Estimates for ideal, clean interfaces

Calculations on Im-3m V(110) deposited on Cmcm YSi(001) with ML-r2SCAN+rVV10 yield a work of separation of 2.93 J/m².
With ML-r2SCAN+rVV10, we obtain for Pnma Pd3B(001) on Im-3m Mo(110) a work of separation of 4.26 J/m².
Calculations on R-3m HgIn(01-12) on R-3c NaNO3(10-11) with ML-r2SCAN+rVV10 (remark: this method failed a lab check: work of separation) yield a work of separation of 0.31 J/m².
Calculations on Pm-3m TmIn3(100) deposited on Cmcm YGe3(010) with ML-r2SCAN+rVV10 yield a work of separation of 2.15 J/m².
With ML-r2SCAN+rVV10, we obtain for C2/m NbAs2(20-1) deposited on P4/mmm K2PdCl4(001) (remark: this method failed a lab check: work of separation) a work of separation of 0.24 J/m².
With ML-r2SCAN+rVV10, we obtain for Fddd TiSi2(111) deposited on Fm-3m PtSn2(110) a work of separation of 1.49 J/m².
Calculations on P63/m Nb3S4(10-10) deposited on Fm-3m Ir(110) with ML-r2SCAN+rVV10 yield a work of separation of 2.98 J/m².
With ML-r2SCAN+rVV10, we obtain for Fm-3m CoSi2(110) deposited on Fd-3m Si(100) (remark: this method failed a lab check: work of separation) a work of separation of 2.48 J/m².
With ML-r2SCAN+rVV10, we obtain for P-3m1 Ge2Sb2Te5(0001) deposited on R-3m NaRhO2(10-14) a work of separation of 0.66 J/m².
Calculations on Pm-3m Ni3Si(111) on I4/mcm Ta5Si3(110) with ML-r2SCAN+rVV10 yield a work of separation of 4.51 J/m².
Calculations on the Pd2Si(11−21) (Fe2P structure)/Pt(111) interface with ML-r2SCAN+rVV10 (remark: this method has passed no lab check, and failed one on pairs that react) yield a work of separation of 3.86 J/m².
With ML-r2SCAN+rVV10, we obtain for I41/a CaMoO4(112) deposited on P2/c InNbO4(010) a work of separation of 0.95 J/m².
With ML-r2SCAN+rVV10, we obtain for Fd-3m MgIn2S4(100) deposited on R-3m NaTmS2(10-14) a work of separation of 0.59 J/m².
With ML-r2SCAN+rVV10, we obtain for P4/nmm SrHBr(001) deposited on Pa-3 PtAs2(100) a work of separation of 0.53 J/m².
Calculations on C2 Ni5Ge3(110) on Pm-3m LiTl(100) with ML-r2SCAN+rVV10 yield a work of separation of 2.12 J/m².
Calculations on P6/mmm CoSn(10-10) deposited on Pnma Ru2Si(001) with ML-r2SCAN+rVV10 yield a work of separation of 4.49 J/m².
With ML-r2SCAN+rVV10, we obtain for I41/a SrAu2O4(110) on Cc Cu2GeSe3(010) a work of separation of 1.6 J/m².
With ML-r2SCAN+rVV10, we obtain for the Ti-terminated CaTiO3(010) (orthorhombic perovskite structure)/Cu(111) interface (remark: this method failed a lab check: a work of adhesion's change between two substrates) a work of separation of 1.13 J/m².
Calculations on P42/mnm TaO2(110) deposited on Cmcm ScGe(001) with ML-r2SCAN+rVV10 yield a work of separation of 1.7 J/m².
Calculations on Pnma SrZrO3(101) deposited on Pm-3m SrTiO3(100) with ML-r2SCAN+rVV10 yield a work of separation of 3.07 J/m².
Calculations on Cmcm DyCl3(010) deposited on I-42d AgAlTe2(101) with ML-r2SCAN+rVV10 yield a work of separation of 0.18 J/m².
With ML-r2SCAN+rVV10, we obtain for the Hf-terminated HfB2(0001) (aluminium diboride structure)/Ni(001) interface (remark: this method has passed no lab check, and failed one on pairs that react) a work of separation of 5.41 J/m².
With ML-r2SCAN+rVV10, we obtain for Fm-3m CaO(100) deposited on R-3m RbHoSe2(11-20) a work of separation of 0.56 J/m².
Calculations on P63/mmc NbSe2(0001) deposited on Cmcm Zr3AlN(001) with ML-r2SCAN+rVV10 yield a work of separation of 2.55 J/m².